Machine-learning estimates, not calculations

When Sb on Al's site next to Si on Al's site in α-Al2O3 (R-3c) is calculated with surrogate HSE, the binding energy of the complex (energy released on pairing) for neutral defects is 1.45 eV.
We ran ML-predicted r²SCAN on migration of the F(Mo)–V(Mo) pair in bcc molybdenum and found that its migration barrier is 1.19 eV.
When an As(In)-Ga(In) pair in bixbyite indium oxide (No. 206) is calculated with ML-predicted HSE, the binding energy of the complex (energy released on pairing) for neutral defects is 0.09 eV.
When Sc on Zr's site next to Sn on Zr's site in monoclinic ZrO2 (P21/c) is calculated with ML-HSE, the binding energy of the complex (energy released on pairing) for Sc(Zr)[0] + Sn(Zr)[0] ⇌ (Sc(Zr)–Sn(Zr))[0] is 0.13 eV.
When a Re(Sr)-K(i) pair in tetragonal strontium titanate is calculated with ML-predicted HSE (remark: shallow levels aren't counted), the (2+/+) level's depth below the conduction band minimum is 0.45 eV.
We ran surrogate HSE on a Na(Ga)-Sr(Ga) pair in β-gallium oxide and found that its binding energy of the complex (energy released on pairing) for neutral defects is 1.19 eV.
We ran ML-predicted r²SCAN on Nb migration by the interstitial mechanism in Si3N4 (P63/m) (β-phase, charge +1) and found that its migration barrier is 0.83 eV.
We ran ML-predicted r²SCAN on diffusion of interstitial F in bulk 2H-tungsten disulfide (q = +1) and found that its migration barrier is 1 eV.
We ran estimated HSE on a Co(i)-Fe(i) pair in w-aluminum nitride and found that its binding energy of the complex (energy released on pairing) for Fermi energy at the valence band edge is -2.02 eV.
We ran surrogate r²SCAN on Be migration by the vacancy mechanism in NiSi2 (Fm-3m) (fluorite-type, on Si's site, paired with a vacancy of Si) and found that its migration barrier is 1.54 eV.
When a complex of Be replacing Hf and a vanadium interstitial defect in ferroelectric orthorhombic hafnium oxide is calculated with estimated HSE, the binding energy of the complex (energy released on pairing) for Be(Hf)[2−] + vanadium(i)[2−] ⇌ (Be(Hf)–vanadium(i))[4−] is 0.16 eV.
When a Cu(Ga)-Mn(i) pair in wurtzite gallium nitride (No. 186) is calculated with estimated HSE (remark: shallow levels aren't counted), the (0/−) level relative to the valence band maximum is 2.53 eV.
When a P(C)-Li(i) pair in 4H-silicon carbide is calculated with estimated HSE (remark: shallow levels aren't counted), the (2+/0) level relative to the valence band maximum is 2.51 eV.
We ran surrogate HSE on a Sr(B)-Na(i) pair in boron nitride (No. 216) (remark: shallow levels aren't counted) and found that its (+/0) level's depth below the conduction band minimum is 4.71 eV.
When a P(O)-Y(Ge) pair in tetragonal germanium dioxide is calculated with estimated HSE, the binding energy of the complex (energy released on pairing) for neutral defects is 1.42 eV.
When a Sc(Ga)-Li(i) pair in zinc-blende gallium arsenide (No. 216) is calculated with ML-HSE, the binding energy of the complex (energy released on pairing) for Fermi energy at the valence band edge is 0.07 eV.
When Co migration by the interstitial mechanism in HfSiO4 (I41/amd) (zircon-type, charge +3) is calculated with surrogate HSE, the migration barrier is 1.04 eV.
When migration of the As(P)–V(P) pair in zinc-blende gallium phosphide (q = -1) is calculated with ML-estimated r²SCAN, the migration barrier is 2.76 eV.
When a Te(Ge)-H(i) pair in germanium-I is calculated with ML-HSE, the binding energy of the complex (energy released on pairing) for Fermi energy at the conduction band edge is 1.3 eV.
When a Hf(Si)-Y(Si) pair in alpha-quartz silica (No. 154) is calculated with ML-HSE, the binding energy of the complex (energy released on pairing) for neutral defects is 0.43 eV.
When Fe migration by the interstitial mechanism in TiO2 (I41/amd) (anatase, charge 0) is calculated with ML-predicted r²SCAN, the migration barrier is 0.81 eV.
When a Re(La)-Ta(La) pair in hexagonal lanthanum oxide is calculated with ML-HSE, the binding energy of the complex (energy released on pairing) for Re(La)[0] + Ta(La)[+] ⇌ (Re(La)–Ta(La))[+] is 0.83 eV.
When a F(S)-In(Mo) pair in 2H-molybdenum disulfide (No. 194) is calculated with surrogate HSE, the binding energy of the complex (energy released on pairing) for neutral defects is 1.76 eV.
We ran estimated HSE on a Ni(Ge)-P(Si) pair in zinc-blende SiGe (chemically ordered alloy) (remark: shallow levels aren't counted) and found that its (+/0) level relative to the valence band maximum is 0.19 eV.